Surrogate-model predictions for materials that may not exist (not simulated directly).

With ML-r2SCAN, we obtain for SrAlF5 (space group P2_12_12_1) a largest thickness coupling k2 of 0.13 %. With ML-r2SCAN+U, we obtain for TlNiAsO4 (space group R-3) (temperature: 300 K) a median speed (heat carriers) of 1.65 km/s.